ML estimates for real and hypothetical materials

We ran ML-r²SCAN+rVV10 on amorphous B75P25 at 2.061 g/cm³ (remark: a learned potential made the glass) and found that its E-modulus is 174 GPa.

When amorphous B$_{0.246}$C$_{0.754}$:H (39 at.% H, 2.814 g/cm3) is calculated with ML-r²SCAN+rVV10 (remark: a learned potential made the glass), the E-modulus is 523 GPa.

We ran ML-r²SCAN+rVV10 on amorphous Hf43Al30Ni16Sc11 oxide (remark: a learned potential made the glass) and found that its E-modulus is 146 GPa.

When amorphous Hf$_{0.4}$B$_{0.24}$Al$_{0.21}$Si$_{0.15}$O$_x$ is calculated with ML-r²SCAN+rVV10 (remark: a learned potential made the glass), the E-modulus is 106 GPa.

We ran ML-r²SCAN+rVV10 on amorphous Ge8P5Se55S32 (remark: a learned potential made the glass) and found that its E-modulus is 11.3 GPa.

When amorphous Si$_{0.47}$Al$_{0.45}$Sn$_{0.08}$O$_x$ is calculated with ML-r²SCAN+rVV10 (remark: a learned potential made the glass), the E-modulus is 93 GPa.

When amorphous Y76Zr14P10 oxide is calculated with ML-r²SCAN+rVV10 (remark: a learned potential made the glass), the E-modulus is 111 GPa.

We ran ML-r²SCAN+rVV10 on amorphous Al$_{0.66}$Si$_{0.28}$Zr$_{0.06}$O$_x$ (remark: a learned potential made the glass) and found that its E-modulus is 122 GPa.

When amorphous indium tin zinc oxide (In$_{0.48}$Sn$_{0.32}$Zn$_{0.2}$O$_{1.56}$) is calculated with ML-r²SCAN+rVV10 (remark: a learned potential made the glass), the E-modulus is 112 GPa.

We ran ML-r²SCAN+rVV10 on amorphous Sr-Hf-Zr-O-N (cation ratio Sr:Hf:Zr = 55:38:7, N/(N+O) = 0.31) (remark: a learned potential made the glass) and found that its E-modulus is 78 GPa.

We ran ML-r²SCAN on Co–Zn glass (73 at.% Co and 27 at.% Zn) (remark: a learned potential made the glass; the modulus is about 15% above a fully relaxed glass's) and found that its E-modulus is 130 GPa.

We ran ML-r²SCAN on W–Ti glass (79 at.% W and 21 at.% Ti) (remark: a learned potential made the glass; the modulus is about 15% above a fully relaxed glass's) and found that its E-modulus is 191 GPa.

We ran ML-r²SCAN on nickel-zirconium glass (70 at.% Ni and 30 at.% Zr) (remark: a learned potential made the glass; the modulus is about 15% above a fully relaxed glass's) and found that its E-modulus is 110 GPa.

We ran ML-r²SCAN+rVV10 on amorphous La$_{0.46}$Ti$_{0.35}$Ge$_{0.19}$O$_x$ (remark: a learned potential made the glass) and found that its E-modulus is 88 GPa.

We ran ML-r²SCAN+rVV10 on amorphous Si60B34Ti6 oxide (remark: a learned potential made the glass) and found that its E-modulus is 47.0 GPa.

We ran ML-r²SCAN+rVV10 on amorphous SiTaO$_x$ (Si:Ta = 93:7) (remark: a learned potential made the glass) and found that its E-modulus is 67 GPa.